ML estimates for known or invented materials (not simulated directly):

When selenium trioxide in P63 is calculated with ML-HSEsol (remark: without LO-TO splitting), the ω_max(Γ) is 1049 cm-1.
When KVS2 in R-3m is calculated with ML-r2SCAN+U (remark: without LO-TO splitting), the ω_max(Γ) is 340 cm-1.